Estimates for ideal, clean interfaces

We ran surrogate r²SCAN+rVV10 on R32 Ga7Te10 (01-12) with a Fm-3m cesium zirconium chloride (110) overlayer and found that its ideal work of separation is 0.26 J m-2.

When rock salt-structured zirconium nitride (110) with a gold (001) overlayer is calculated with surrogate r²SCAN+rVV10 (remark: this method has passed no lab check, and failed one on pairs that react), the ideal work of separation is 2.74 J m-2.

When Ima2 Sr2In2O5 (100) with a P63/mmc niobium diselenide (0001) overlayer is calculated with surrogate r²SCAN+rVV10 (remark: this method failed a lab check: work of separation), the ideal work of separation is 0.79 J m-2.

When P63/m Nb3S4(10-10) on P21/m TiS3(001) is calculated with surrogate r²SCAN+rVV10 (remark: this method failed a lab check: work of separation), the ideal work of separation is 1.27 J m-2.